Ga$_{0.1875}$In$_{0.8125}$As/GaSb$_{0.375}$As$_{0.625}$, (110) orientation, at the in-plane lattice constant of GaSb; ML-HSE06+SOC (remark: this method failed a lab check); hole barrier from the first layer into the second -0.38 eV
In$_{0.3125}$Ga$_{0.6875}$As$_{0.4375}$Sb$_{0.5625}$/AlSb, (001) orientation, at the in-plane lattice constant of GaSb; ML-HSE06+SOC (remark: this method failed a lab check); hole barrier from the first layer into the second 0.27 eV
GaSb/In0.4375Al0.5625As0.5625Sb0.4375 on In0.5Al0.5As(110); ML-HSE06+SOC (remark: this method failed a lab check); hole barrier from the first layer into the second 0.64 eV
Ga$_{0.75}$In$_{0.25}$Sb/Al$_{0.875}$In$_{0.125}$Sb, (110) orientation, at the in-plane lattice constant of InP; ML-HSE06+SOC (remark: this method failed a lab check); hole barrier from the first layer into the second 0.44 eV
ZnSe/In$_{0.4375}$Al$_{0.5}$Ga$_{0.0625}$P, (110) orientation, at the in-plane lattice constant of GaAs; ML-HSE06+SOC (remark: this method failed a lab check); hole barrier from the first layer into the second -0.24 eV
GaAs/GaSb$_{0.625}$As$_{0.375}$, (001) orientation, at the in-plane lattice constant of GaAs; ML-HSE06+SOC (remark: this method failed a lab check); hole barrier from the first layer into the second -0.80 eV
GaP$_{0.5625}$As$_{0.4375}$/Al$_{0.1875}$Ga$_{0.8125}$As$_{0.875}$P$_{0.125}$, (001) orientation, at the in-plane lattice constant of GaP; ML-HSE06+SOC (remark: this method failed a lab check); hole barrier from the first layer into the second -0.18 eV
GaP$_{0.0625}$As$_{0.9375}$/Al$_{0.6875}$In$_{0.3125}$As, (110) orientation, at the in-plane lattice constant of GaAs; ML-HSE06+SOC (remark: this method failed a lab check); hole barrier from the first layer into the second 0.17 eV